{"formula": "Ta5GaB2", "sg": "I4/mcm", "xc": "ML-DFT-r2SCAN", "shear modulus [GPa]": 158}